formula  symmetry  case  theory  remark  result
SiGe (001) contacted by YIn  -  -  ML-r2SCAN  -  interfacial energy per unit area (γ_int) -0.27 J/m^2
Pb2ZrTiO6  I4mm, no. 107  gold-for-lead substitution (Au_Pb)  an ML model of the study of a defect (r²SCAN, against HSE06's band edges)  further charges may be stable  defect formation energy E_f (E_F at midgap, most favorable chemical potentials) 1.38 eV
Mo (111)–1L-α-In2Se3 (tetrahedral In down) interface  -  -  ML-r²SCAN+rVV10  -  ideal work of separation (unrelaxed) 4.82 J/m^2
Nb5Cu3As2P3O24  P-62m, no. 189  -  ML-r²SCAN+rVV10  -  E_f -2.20 eV/atom
CsInSiO4  C2221, no. 20  -  ML-r²SCAN+U and HSE06  -  high-frequency dielectric constant 2.68
HfScTi8B2  P4mm, no. 99  -  ML-r2SCAN  -  predicted band-gap energy 0.00 eV
HfZrO4 (001) surface  P-1, no. 2  -  ML-r2SCAN  -  ionization potential (IP) 7.25 eV
MgTiN2  I-42d  -  ML-HSE06  -  high-frequency dielectric constant 5.61
FrYZnSe3 (010) surface  Cmcm, no. 63  from the bulk band edges  ML-HSE06  -  ionization potential (IP) 3.54 eV
Sn3W deposited on a-HfO2  -  -  ML-r2SCAN  a learned potential made the glass; this method failed a lab check  eWF 4.26 eV
HfCoP (110) surface  F-43m, no. 216  from the bulk band edges  ML-HSE06  -  ionization potential (IP) 4.32 eV
amorphous Ge38Si22Se40  -  -  an ML model of a learned potential  -  dens. 4.08 g/cm³
Pr3HoHf4O14  R-3m  -  ML-r2SCAN  -  shear modulus μ 100 GPa
amorphous Zr47Ta28La25 oxide  -  -  ML-r²SCAN with HSE06's shift  a learned potential made the glass; this method failed a lab check  predicted optical band gap E_g from the Tauc plot 5.01 eV
R-3c Ni3C(01-12) on R3c ZnSnO3(11-20)  -  -  ML-r²SCAN+rVV10 with HSE06 band edges  this method failed a lab check  n-type Schottky barrier height 0.16 eV
ZnCdSe (25% Zn)–Cd0.3125Mg0.6875S0.4375Se0.5625 heterointerface grown on InP(110)  -  -  ML-HSE06 with spin–orbit coupling  this method failed a lab check  valence band offset E_v(Zn0.25Cd0.75Se) − E_v(Cd0.3125Mg0.6875S0.4375Se0.5625) 0.80 eV
MnTa2Te6  C2/m  -  ML-HSE06  -  predicted band-gap energy 0.00 eV
SrCa3Ni2 (40-1) surface  C2/m, no. 12  -  ML-RPBE  -  H adsorption energy (RPBE) -0.55 eV
CaCuGa2  Cmcm, no. 63  -  ML-r2SCAN  -  bulk modulus K 66 GPa
GaAsSb (43.75% Sb)–In0.6875Al0.3125As0.8125Sb0.1875 heterointerface grown on InP(001)  -  -  ML-HSE06 with spin–orbit coupling  this method failed a lab check  valence band offset E_v(GaAs0.5625Sb0.4375) − E_v(In0.6875Al0.3125As0.8125Sb0.1875) 0.19 eV
N4H12O3Si  P21/c  -  ML-r²SCAN+rVV10  -  valence-band hole effective mass 11.8 m0
BaLaAu10  Pmmm  -  ML-LDA  -  E_f -0.47 eV/atom
Co3Cu4Al8 (11-20) surface  R-3m, no. 166  -  ML-r²SCAN+rVV10  -  γ_surf 1.86 J/m^2
V2O3(SeO3)2  P21/c, no. 14  interstitial copper atom (Cu_i), under the most favorable growth conditions for the defect  ML-r²SCAN+rVV10 with HSE06 band edges  further charges may be stable  midgap formation energy 0.03 eV